Fm-3m TiN(100) on P63/mmc GaSe(0001) by ML-r2SCAN+rVV10 with HSE06 band edges (remark: this method failed a lab check) -> electron barrier 0.00 eV